Rough figures, taken from calculations and perturbed at random.

Approximate r2SCAN predicts the energy to transfer the dopant from the Si0.5Ge0.5 interior to the interface for In_Ge or In_Si at the Si0.5Ge0.5/Si(110) interface (at a coverage of 1.19 × 10¹⁴ atoms cm⁻²) (remark: the alloy is an ordered stand-in) to be 0.00 eV.
At the approximate r2SCAN+rVV10 with HSE06 band edges level, the valence-band offset (Si minus HfSe2) for Fd-3m Si(111) on P-3m1 HfSe2(0001) is -0.22 eV.
If you need the E_mig for 3D diffusion for Fe migration by the interstitial mechanism in LiTaO3 (R3c, rhombohedral, charge +3, unpaired electrons: 5) (remark: If the spin changes on the way, to 3 unpaired electrons, the barrier in r2SCAN could be as low as 2.51 eV), approximate HSE06 gives about 2.8 eV.
What does approximate r2SCAN give for the (+1/-1) defect level above the top of the valence band of Hf on Ge's site next to interstitial H in α-quartz GeO2 (P3121) (remark: the host may rearrange around Hf_Ge–H_i(-1))? about 3.2 eV.
Going by approximate r2SCAN, the interfacial interstitial energy relative to the main interface site for the Cu interstitial at the interface between the Ge layer and the underlying Si0.25Ge0.75(001) (at a coverage of 1.59 × 10¹⁴ atoms cm⁻²) (remark: another sort of site lies lower; the alloy is an ordered stand-in) should be about 0.03 eV.
The approximate HSE06 functional places the partitioning energy (bulk Si0.5Ge0.5 minus bulk Si) for As_Ge or As_Si at the Si0.5Ge0.5/Si(110) interface (at a coverage of 1.19 × 10¹⁴ atoms cm⁻²) (remark: the alloy is an ordered stand-in) at about 0.01 eV.
In approximate r2SCAN, the valence-band offset (Si0.5Ge0.5 minus Si) associated with the Si0.5Ge0.5/Si(110) heterointerface (remark: the alloy is an ordered stand-in) is 0.44 eV.
According to approximate r2SCAN, the E_mig for 3D diffusion for diffusion of the Si_Zn-V_Zn complex in ZnS (F-43m, No. 216, zinc-blende, neutral charge state) equals about 2.70 eV.
The short answer is that the approximate r2SCAN metastable (+2/+1) defect level above the top of the valence band for the vacancy–B complex (V_N–B_Si) in beta-Si3N4 (P6_3/m, No. 176) is 1.02 eV.
